Surrogate-model predictions

formula  space group  system  functional  remark  transition level above valence band (+3/+2) [eV]
monoclinic HfO2  P21/c  1NN complex of the N interstitial with an extra Fe atom between lattice sites  estimated HSE06  shallow levels aren't counted  1.83